Compound; Symmetry; Method; Electronic band gap at the r2SCAN level without SOC [eV]
Fr5ClF4; C2/m; ML-DFT-r2SCAN; 4.7